Output of a DFT surrogate for materials that may not exist (not simulated directly):

| Crystal | Symmetry | System | Theory | Result |
|---|---|---|---|---|
| ZnHf2O5 | Cmcm | - | ML-r2SCAN meta-GGA | mean lattice thermal conductivity with one isotope of each element at 300 K by the Boltzmann equation in r2SCAN 4.4 W/(m K) |
| K₂RuTe₃O₁₂ | R3̄m, #166 | - | ML-r2SCAN meta-GGA | electron effective mass 5.6 m_e |
| Ba₂Ga₃Ge | Pmm2, #25 | paired Ge-on-Ba and Ba-on-Ge antisites, charge: 0 | ML-r2SCAN meta-GGA | energy to exchange two nearby atoms 4.10 eV |
| Cd₃BeTe₄ | P4̄3m, #215 | - | ML-HSE06 hybrid DFT | electronic permittivity 7.14 |